Within ML-r2SCAN, Ni6Pt5Ge (Immm) is found to have a K0 of 225 GPa.
LiGaAl2As2Se2 (Pmc2_1) was studied in ML-r2SCAN, where its estimated VBM–CBM gap equals 1.99 eV.
Within ML-HSE06 + spin-orbit coupling, the HgZnS (Hg content 62.5%)–Al0.0625Ga0.9375As0.5625Sb0.4375 heterointerface (substrate: GaAs(001)) (remark: this method failed a lab check) is found to have a conduction band step from Hg0.625Zn0.375S to Al0.0625Ga0.9375As0.5625Sb0.4375 of 1.06 eV.
amorphous Si0.7Al0.15P0.15O2 was studied in ML-r2SCAN with HSE06's shift (remark: a learned potential made the glass; this method failed a lab check), where its estimated Tauc optical gap equals 7.43 eV.
Within ML-r2SCAN, Ni3Be deposited on amorphous Al2O3, interfacial oxygen 7 nm⁻² (remark: a learned potential made the glass; this method failed a lab check) is found to have an EWF of 5.66 eV.
SmHS (P6_3/mmc) was studied in ML-HSEsol, where its clamped-ion dielectric permittivity ε(∞) equals 6.63.
Within ML-r2SCAN with HSE06 band edges, the TiGa3/ZnO(0001) contact (remark: this method failed a lab check) is found to have an n-type Schottky barrier of -0.82 eV.
Within ML-r2SCAN+rVV10, a neutral magnesium monovacancy (V_Mg) in Mg3Cd5Sb8 (P1) (Mg-rich conditions) is found to have a formation energy E_f of 2.04 eV.
the C8H9NO3(01-1) surface (P1) was studied in an ML model of the study of adsorption in HSE06 (starting from r2SCAN's structures), where its energy of adsorption of OH from the Heyd–Scuseria–Ernzerhof (HSE06) functional equals 1.49 eV.
Within ML-r2SCAN+rVV10, SbTe2 in bilayer form (remark: this method failed a lab check) is found to have a separation energy per unit area of 0.362 J/m^2.
CdZnSb2 (P2_1/c) was studied in ML-r2SCAN+rVV10, where its G-modulus equals 24.1 GPa.
Ir in Ru at 500 K was studied in ML-r2SCAN, where its intergranular segregation free energy equals -0.17 eV.